Estimates from a network trained on simulations (not calculations)

- HgIn4P4S (space group I-4), at 300 K: ML-r2SCAN+rVV10 median mean free path (MFP) of heat-conducting phonons 43 nm
- PrTeBr (space group P4/nmm), at 300 K: ML-r2SCAN+rVV10 median mean free path (MFP) of heat-conducting phonons 12.1 nm
- Ba6BeIn2O12 (space group C2/m), at 300 K: ML-r2SCAN meta-GGA median mean free path (MFP) of heat-conducting phonons 14.3 nm
- Li4Cd5Ag2SnSb4 (space group P-1), at 300 K: ML-r2SCAN meta-GGA median mean free path (MFP) of heat-conducting phonons 21.4 nm
- Eu2HfGe2O7 (space group P-42_1m), at 300 K: ML-r2SCAN+U median mean free path (MFP) of heat-conducting phonons 17.4 nm
- Ta2Ir2InSb (space group I-42d), at 300 K: ML-r2SCAN meta-GGA median mean free path (MFP) of heat-conducting phonons 80 nm
- CeTeCl (space group P4/nmm), at 300 K: ML-r2SCAN+rVV10 median mean free path (MFP) of heat-conducting phonons 12.5 nm
- Y7V8WO32 (space group I-4), at 300 K: ML-r2SCAN meta-GGA median mean free path (MFP) of heat-conducting phonons 23.0 nm
- AgCd2AlTe4 (space group I-42m), at 300 K: ML-r2SCAN+rVV10 median mean free path (MFP) of heat-conducting phonons 99 nm
- Cs2TiB2O6 (space group P-3m1), at 300 K: ML-r2SCAN meta-GGA median mean free path (MFP) of heat-conducting phonons 5.5 nm
- Mg2Sn2AsN3 (space group C2), at 300 K: ML-r2SCAN+rVV10 median mean free path (MFP) of heat-conducting phonons 214 nm
- SmHgSbO (space group P4/nmm), at 300 K: ML-r2SCAN meta-GGA median mean free path (MFP) of heat-conducting phonons 5.4 nm
- Ba2Ca2BiPO (space group I4mm), at 300 K: ML-r2SCAN+rVV10 median mean free path (MFP) of heat-conducting phonons 38 nm
- Mn2InCr3Se8 (space group R-3m), at 300 K: ML-r2SCAN meta-GGA median mean free path (MFP) of heat-conducting phonons 116 nm
- RbSr3Zn3(BO3)3F4 (space group P-1), at 300 K: ML-r2SCAN meta-GGA median mean free path (MFP) of heat-conducting phonons 12.4 nm
- Sr(VO)2(AsO4)2 (space group Fdd2), at 300 K: ML-r2SCAN+U median mean free path (MFP) of heat-conducting phonons 31.2 nm